Output of a DFT surrogate for real and hypothetical materials (not calculations):

When the (0001) facet of aluminum niobium oxide Al2Nb6O11 (space group P-3m1) is calculated with ML-r2SCAN meta-GGA, the VBM depth below vacuum is 4.2 eV.